# Properties predicted by machine learning

With ML-r²SCAN, we obtain for amorphous Si45Ge17Se38 (remark: a learned potential made the glass) a dielectric constant κ (static) of 11.6. Calculations on a-NbGeSiAs (atomic ratio Nb:Ge:Si:As = 46:7:31:16) with ML-r²SCAN (remark: a learned potential made the glass) yield a dielectric constant κ (static) of 18.0. With ML-r²SCAN, we obtain for a-Bi$_{32.1}$Na$_{13.1}$O$_{54.8}$ (remark: a learned potential made the glass) a dielectric constant κ (static) of 19.3. With ML-r²SCAN, we obtain for amorphous Si71Li29 oxide (remark: a learned potential made the glass) a dielectric constant κ (static) of 5.12. Calculations on a-Si$_{19.3}$Hf$_{8.6}$Al$_{5.2}$B$_{1.4}$O$_{65.6}$ with ML-r²SCAN (remark: a learned potential made the glass) yield a dielectric constant κ (static) of 6.63. Calculations on amorphous Zn53Mg47 oxide with ML-r²SCAN (remark: a learned potential made the glass) yield a dielectric constant κ (static) of 10.8. Calculations on a-Al$_{13.5}$Si$_{10.6}$B$_{8.7}$P$_{3.6}$O$_{63.6}$ with ML-r²SCAN (remark: a learned potential made the glass) yield a dielectric constant κ (static) of 4.71. Calculations on a-Ti$_{11.4}$La$_{8.3}$Ta$_{7.6}$Y$_{7.3}$O$_{65.3}$ with ML-r²SCAN (remark: a learned potential made the glass) yield a dielectric constant κ (static) of 23.0. Calculations on a-Ti$_{13.9}$Si$_{7.6}$Ta$_{6.3}$Nb$_{3.8}$O$_{68.4}$ with ML-r²SCAN (remark: a learned potential made the glass) yield a dielectric constant κ (static) of 16.1. Calculations on a-Hf$_{27.7}$Nb$_{3.6}$Al$_{1.7}$O$_{67}$ with ML-r²SCAN (remark: a learned potential made the glass) yield a dielectric constant κ (static) of 19.4. Calculations on amorphous H56C28Si10O6 at 2.384 g/cm³ with ML-r²SCAN (remark: a learned potential made the glass) yield a dielectric constant κ (static) of 5.64. With ML-r²SCAN, we obtain for a-GaGeSb (atomic ratio Ga:Ge:Sb = 29:60:11) (remark: a learned potential made the glass) a dielectric constant κ (static) of 22.4.